HfIr3 deposited on c-BN (001)
functional: ML-r2SCAN with HSE06 band edges
remark: this method failed a lab check
φ_Bn: 3.63 eV

Sc3RuC4 on ZnS(001)
functional: ML-r2SCAN with HSE06 band edges
remark: this method failed a lab check
φ_Bn: 0.76 eV

WN deposited on Ga2AsSb (001)
functional: ML-r2SCAN with HSE06 band edges
remark: this method failed a lab check
φ_Bn: -0.01 eV

Co on N-terminated diamond(001)
functional: ML-r2SCAN with HSE06 band edges
remark: this method failed a lab check
φ_Bn: 3.20 eV

Ti2N on Si(001), with segregated Sn
functional: ML-r2SCAN with HSE06 band edges
remark: this method failed a lab check
φ_Bn: 0.39 eV

Ni3Ga deposited on GaAs (100)
functional: ML-r2SCAN with HSE06 band edges
remark: this method failed a lab check
φ_Bn: 0.69 eV

ZrIr3 deposited on InAlAs2 (001)
functional: ML-r2SCAN with HSE06 band edges
remark: this method failed a lab check
φ_Bn: 0.56 eV

IrSn2 on O-terminated diamond(001)
functional: ML-r2SCAN with HSE06 band edges
remark: this method failed a lab check
φ_Bn: 3.02 eV

NbB2 deposited on Si (100), with segregated In
functional: ML-r2SCAN with HSE06 band edges
remark: this method failed a lab check
φ_Bn: 0.48 eV

Pt3In deposited on Ga2AsSb (110)
functional: ML-r2SCAN with HSE06 band edges
remark: this method failed a lab check
φ_Bn: 0.22 eV

Nb3Ge deposited on GaN (10-10)
functional: ML-r2SCAN with HSE06 band edges
remark: this method failed a lab check
φ_Bn: 0.90 eV

Nb3Te deposited on N-terminated diamond (111)
functional: ML-r2SCAN with HSE06 band edges
remark: this method failed a lab check
φ_Bn: 1.33 eV

CoSn2 deposited on Ge (111)
functional: ML-r2SCAN with HSE06 band edges
remark: this method failed a lab check
φ_Bn: 0.68 eV

Ti2N deposited on ZnO (000-1)
functional: ML-r2SCAN with HSE06 band edges
remark: this method failed a lab check
φ_Bn: 0.02 eV

VRh3 deposited on In2AsP (001)
functional: ML-r2SCAN with HSE06 band edges
remark: this method failed a lab check
φ_Bn: 0.08 eV

Zr5Ge3 deposited on GaN (10-10)
functional: ML-r2SCAN with HSE06 band edges
remark: this method failed a lab check
φ_Bn: 0.81 eV